Surrogate-model predictions for real and hypothetical materials (not simulated directly)

ML-r2SCAN+rVV10 run on Re(0001) coating on lithiophosphate-type Li3PO4(110) (remark: this method failed a lab check) finished: interfacial cleavage energy = 0.65 J/m²
ML-r2SCAN+rVV10 run on Rh(111) on MgTiO3(10−14) (ilmenite structure) (remark: this method failed a lab check) finished: interfacial cleavage energy = 1.26 J/m²
ML-r2SCAN+rVV10 run on In(101) coating on X2 oxyorthosilicate-type Y2SiO5(001) (remark: this method failed a lab check) finished: interfacial cleavage energy = 0.73 J/m²
ML-r2SCAN+rVV10 run on Tl(0001) coating on rock salt-type KCl(110) (remark: this method failed a lab check) finished: interfacial cleavage energy = 0.26 J/m²
ML-r2SCAN+rVV10 run on CuZn(110) coating on orthorhombic perovskite-type YAlO3(001) (remark: this method failed a lab check) finished: interfacial cleavage energy = 1.17 J/m²
ML-r2SCAN+rVV10 run on Na(110) coating on B-type pentoxide-type Ta2O5(100) (remark: this method failed a lab check) finished: interfacial cleavage energy = 0.94 J/m²
ML-r2SCAN+rVV10 run on Pd(001) coating on cuprite-type Cu2O(111) (remark: this method failed a lab check) finished: interfacial cleavage energy = 2.25 J/m²
ML-r2SCAN+rVV10 run on Cu3Au(111) coating on HfO2(001) (baddeleyite type) (remark: this method failed a lab check) finished: interfacial cleavage energy = 1.02 J/m²
ML-r2SCAN+rVV10 run on Pt3Sn(111) coating on monazite-type LaPO4(010) (remark: this method failed a lab check) finished: interfacial cleavage energy = 0.61 J/m²
ML-r2SCAN+rVV10 run on Ta(110) coating on Nb-terminated aluminium diboride-type NbB2(0001) (remark: this method failed a lab check) finished: interfacial cleavage energy = 5.48 J/m²
ML-r2SCAN+rVV10 run on CoAl(110) coating on B-terminated aluminium diboride-type TiB2(0001) (remark: this method failed a lab check) finished: interfacial cleavage energy = 4.61 J/m²
ML-r2SCAN+rVV10 run on Ir(001) coating on Al-terminated 211 MAX-type Ti2AlN(0001) (remark: this method failed a lab check) finished: interfacial cleavage energy = 5.62 J/m²
ML-r2SCAN+rVV10 run on In(101) coating on rutile-type MgF2(110) (remark: this method failed a lab check) finished: interfacial cleavage energy = 0.37 J/m²
ML-r2SCAN+rVV10 run on Ca(111) on LaB6(111) (calcium hexaboride structure) (remark: this method failed a lab check) finished: interfacial cleavage energy = 1.53 J/m²
ML-r2SCAN+rVV10 run on Ta(110) coating on tugarinovite-type WO2(111) (remark: this method failed a lab check) finished: interfacial cleavage energy = 3.05 J/m²
ML-r2SCAN+rVV10 run on CuAu(101) coating on B-terminated rhenium diboride-type ReB2(0001) (remark: this method failed a lab check) finished: interfacial cleavage energy = 2.07 J/m²
ML-r2SCAN+rVV10 run on Cd(0001) coating on Ta-terminated CuAl2-type Ta2B(001) (remark: this method failed a lab check) finished: interfacial cleavage energy = 2.74 J/m²
ML-r2SCAN+rVV10 run on Ba(110) coating on rock salt-type NbC(001) (remark: this method failed a lab check) finished: interfacial cleavage energy = 1.33 J/m²
ML-r2SCAN+rVV10 run on Mo(110) coating on Re-terminated rhenium diboride-type ReB2(0001) (remark: this method failed a lab check) finished: interfacial cleavage energy = 5.74 J/m²
ML-r2SCAN+rVV10 run on Cd(0001) coating on orthorhombic perovskite-type LaInO3(001) (remark: this method failed a lab check) finished: interfacial cleavage energy = 0.77 J/m²
ML-r2SCAN+rVV10 run on Ni(111) coating on CrB-type YSi(010) (remark: this method failed a lab check) finished: interfacial cleavage energy = 3.00 J/m²
ML-r2SCAN+rVV10 run on Ag(001) coating on B-terminated aluminium diboride-type NbB2(0001) (remark: this method failed a lab check) finished: interfacial cleavage energy = 2.41 J/m²
ML-r2SCAN+rVV10 run on Al3Sc(111) coating on wolframite-type MgWO4(−111) (remark: this method failed a lab check) finished: interfacial cleavage energy = 1.15 J/m²
ML-r2SCAN+rVV10 run on Ba(110) on HfN(110) (rock salt structure) (remark: this method failed a lab check) finished: interfacial cleavage energy = 2.19 J/m²
ML-r2SCAN+rVV10 run on TiN(001) coating on ζ-Fe2N-type V2C(110) (remark: this method failed a lab check) finished: interfacial cleavage energy = 3.21 J/m²
ML-r2SCAN+rVV10 run on In(101) coating on cubic perovskite-type KTaO3(110) (remark: this method failed a lab check) finished: interfacial cleavage energy = 0.51 J/m²
ML-r2SCAN+rVV10 run on Ni(111) coating on baryte-type BaSO4(001) (remark: this method failed a lab check) finished: interfacial cleavage energy = 0.56 J/m²
ML-r2SCAN+rVV10 run on Re(0001) coating on WC-terminated ζ-Fe2N-type W2C(110) (remark: this method failed a lab check) finished: interfacial cleavage energy = 5.07 J/m²
ML-r2SCAN+rVV10 run on Sb(0001) on TiSi2(001) (C49 structure) (remark: this method failed a lab check) finished: interfacial cleavage energy = 0.87 J/m²
ML-r2SCAN+rVV10 run on CuPd(110) coating on fluorite-type CoSi2(111) (remark: this method failed a lab check) finished: interfacial cleavage energy = 3.66 J/m²
ML-r2SCAN+rVV10 run on Cr(110) on Zr-ended ZrB2(0001) (aluminium diboride structure) (remark: this method failed a lab check) finished: interfacial cleavage energy = 4.30 J/m²
ML-r2SCAN+rVV10 run on Ca(111) on Al2O3(100) (β-gallia structure) (remark: this method failed a lab check) finished: interfacial cleavage energy = 0.55 J/m²